ML estimates for possibly hypothetical materials (not simulated directly)

Nb6GaSb [P31] by ML-r²SCAN+rVV10 => predicted energy gap including spin-orbit interaction 0.00 eV
BaUAs2 [R-3m] by ML-r²SCAN+rVV10 => predicted energy gap including spin-orbit interaction 0.00 eV
IrGa13 [C2/m] by ML-DFT-r2SCAN => predicted energy gap including spin-orbit interaction 0.00 eV
Ba8Ti8NiRh7 [P4mm] by ML-r²SCAN+rVV10 => predicted energy gap including spin-orbit interaction 0.00 eV